Machine-learning estimates, not calculations

compound & symmetry & system & functional & result \\
\hline
beta-Si3N4 & - & O on N's site next to Zr on Si's site & surrogate HSE06 & binding energy associated with O_N(-1) + Zr_Si(0) → O_N–Zr_Si(-1) 1.16 eV \\
germanium & - & H interstitial beside a Cr interstitial & ML-HSE06 & pair binding energy (Cr_i(+1) + H_i(-1) → Cr_i–H_i(0)) 1.43 eV \\
monoclinic HfO2 & P21/c & empty Hf lattice site adjacent to one Al atom in place of a host Hf atom & ML-HSE06 & binding energy of the -5 complex -0.01 eV \\
silicon & - & single Cr interstitial next to an interstitial O atom & estimated HSE06 & pair binding energy at total charge +1 0.53 eV \\
zinc-blende SiGe & F-43m & Bi-on-Si substitution with B substituting for Ge as its nearest neighbour, an ordered alloy & ML-predicted HSE06 & binding energy (positive if they attract) (Fermi level at mid-gap) 0.59 eV \\
InGaZnO4 & P2/m & Al_Zn-Hf_In complex, an ordered alloy & ML-predicted HSE06 & binding energy (Fermi level at the conduction band's bottom) -0.19 eV \\
wurtzite GaN & P63mc & single Cu interstitial and substitutional C on the N site on neighbouring sites & surrogate HSE06 & pair binding energy (C_N(0) + Cu_i(+1) → C_N–Cu_i(+1)) 1.3 eV \\
w-AlN & - & O_N substitutional defect and the Br-on-N substitution side by side & ML-predicted HSE06 & energy lowering upon pairing, Br_N(0) + O_N(-1) → Br_N–O_N(-1) 0.99 eV \\
zinc-blende InP & F-43m & Re on In's site next to interstitial H & surrogate HSE06 & binding energy in the neutral charge state 0.72 eV \\
zinc-blende GaAs & F-43m & Al on Ga's site next to interstitial Li & surrogate HSE06 & pair binding energy for a Fermi level at the valence band's top -0.06 eV \\
β-Ga2O3 & - & Ca on Ga's site next to a vacancy of O & ML-HSE06 & binding energy of the pair in charge state -1 0.31 eV \\
rutile SnO2 & - & Al at a site normally held by Sn directly beside interstitial F & surrogate HSE06 & binding energy evaluated at mid-gap 0.2 eV \\
rutile GeO2 & - & Cl_i defect in the first coordination shell of a single Na interstitial & ML-predicted HSE06 & neutral-state association energy 2.23 eV \\
wurtzite ZnO & - & K_i-Zn_i pair & estimated HSE06 & binding energy (positive if they attract) (K_i(+1) + Zn_i(+2) → K_i–Zn_i(+3)) -0.8 eV \\
4H-SiC & - & B_C substitution paired with a Mg_Si substitution & estimated HSE06 & fixed-charge binding energy for B_C(+1) + Mg_Si(+1) → B_C–Mg_Si(+2) 1.53 eV \\
cubic BN & - & nearest-neighbour pair of the Na interstitial and substitutional Nb on the B site & surrogate HSE06 & pair binding energy for a Fermi level at the valence band's top -0.93 eV \\
monoclinic O₂Zr & P2₁/c & pair made of a vacancy on the Zr sublattice and the vanadium interstitial & ML-HSE & complex binding energy (> 0 is attractive) for (V_Zr–vanadiumᵢ)²⁻ from V_Zr⁴⁻ + vanadiumᵢ²⁺ 3.9 eV \\
HfZrO4 & Pc & single Ca atom replacing Zr next to In substituting for Hf, an ordered alloy & ML-predicted HSE06 & binding energy (positive if they attract) (Ca_Zr(0) + In_Hf(+1) → Ca_Zr–In_Hf(+1)) 0.81 eV \\
rhombohedral LaAlO3 & - & nearest-neighbour pair of the Cu_La substitutional defect and a single Na atom replacing Al & estimated HSE06 & E_B (neutral) 1.58 eV \\
bixbyite Y2O3 & - & one Ta atom in place of a host Y atom in the first coordination shell of the Ga_O substitutional defect & surrogate HSE06 & stabilization energy of the pair in Ga_O(-1) + Ta_Y(-1) → Ga_O–Ta_Y(-2) 1.38 eV \\
α-Al2O3 & - & Y_Al-Zr_Al complex & ML-estimated HSE06 & pair binding energy (Y_Al(0) + Zr_Al(-1) → Y_Al–Zr_Al(-1)) 0.75 eV \\
2H-WSe2 & - & niobium substituting for tungsten next to a potassium interstitial & estimated HSE06 & binding energy (positive if they attract) (Nb_W(-1) + K_i(+1) → Nb_W–K_i(0)) 0.39 eV \\
zinc-blende ZnS & - & Cl_S-Mg_Zn complex & ML-HSE06 & binding energy (positive if they attract) (Fermi level at mid-gap) 0.2 eV \\
anatase TiO2 & - & Ca on Ti's site next to F on O's site & ML-estimated HSE06 & binding energy with pair and constituents neutral 2.63 eV \\
bixbyite In2O3 & Ia-3 & Ta_In-H_i pair & surrogate HSE06 & binding energy (positive if they attract) (Ta_In(+2) + H_i(+1) → Ta_In–H_i(+3)) -0.59 eV \\
quartz (SiO2) & P3221 & nearest-neighbor pair of a C interstitial and C on the O site & surrogate HSE06 & binding energy in the neutral charge state 4.28 eV \\
zinc-blende BAs & - & nearest-neighbor pair of In substituting for B and a Cl atom occupying an As site & ML-predicted HSE06 & association energy for Cl_As(0) + In_B(0) → Cl_As–In_B(0) 0.98 eV \\